Estimates for ideal, clean interfaces

Compound & Theory & Remark & Ideal work of separation [J m⁻²] \\
\hline
orthorhombic Pt3Ge2 (001) on orthorhombic ZnCl2 (100) & surrogate r2SCAN+rVV10 & this method failed a lab check: work of separation & 0.6 \\
body-centered cubic V (110) on rhombohedral Ge4As2Te7 (0001) & surrogate r2SCAN+rVV10 & this method failed a lab check: work of separation & 2.3 \\
cubic CoAl (111) on orthorhombic YF3 (101) & surrogate r2SCAN+rVV10 & this method failed a lab check: work of separation & 0.8 \\
antifluorite Rh2P (110) on rhombohedral Bi (0001) & surrogate r2SCAN+rVV10 & - & 1.3 \\
CuAu (101)/rock salt-structured NaF (110) interface & surrogate r2SCAN+rVV10 & this method failed a lab check: a work of adhesion's change between two substrates & 0.6 \\
Fd-3m Pd13Te3(111) on Fm-3m PbSe(111) & surrogate r2SCAN+rVV10 & this method failed a lab check: work of separation & 1.7 \\
orthorhombic Pd2B (010) on tetragonal TaAs (001) & surrogate r2SCAN+rVV10 & - & 3.8 \\
trigonal NiTe2 (0001) on hexagonal Hf (0001) & surrogate r2SCAN+rVV10 & - & 2.5 \\
NaCl-type ThP (100) on body-centered cubic Li (111) & surrogate r2SCAN+rVV10 & - & 1.1 \\
Fm-3m SrO(100) on Pnma LaAsTe(101) & surrogate r2SCAN+rVV10 & - & 0.7 \\
cubic La (111) on hexagonal LaSeF (10-12) & surrogate r2SCAN+rVV10 & this method failed a lab check: work of separation & 1.4 \\
Pnma PtGe(001) on Fm-3m Pd(111) & surrogate r2SCAN+rVV10 & - & 3.2 \\
Fm-3m TbTe(100) on P6/mmm CoSn(0001) & surrogate r2SCAN+rVV10 & - & 1.9 \\
orthorhombic Pt3Ge2 (001) on cubic SrTiO3 (100) & surrogate r2SCAN+rVV10 & this method failed a lab check: work of separation & 1 \\
orthorhombic LaGaO3 (001) on cubic SrN2O6 (110) & surrogate r2SCAN+rVV10 & - & 0.7 \\
full-Heusler Co2FeAl (111) on cubic InP (111)B & surrogate r2SCAN+rVV10 & this method failed a lab check: work of separation & 3.5 \\